Machine-learning estimates, not calculations

Crystal & System & Functional & Result \\
\hline
cassiterite (SnO2) & complex of Mg in place of one Sn atom and a vacant Sn site & ML-predicted HSE06 & charge-conserving binding energy for Mg_Sn(-1) + v_Sn(0) → Mg_Sn–v_Sn(-1) 1.57 eV \\
anatase (TiO2) & nearest-neighbor pair of a N interstitial and a C atom occupying an O site & ML-HSE06 & binding energy for C_O(0) + N_i(-1) → C_O–N_i(-1) 1.83 eV \\
zircon (ZrSiO4) & Ca at a Zr site next to K replacing a Si atom & ML-predicted HSE06 & complex binding energy for total charge -4 -0.7 eV \\
antiferrodistortive SrTiO3 & one Sc atom in place of a host Sr atom directly beside a single C interstitial & ML-estimated HSE06 & binding energy of the pair in charge state +5 0.81 eV \\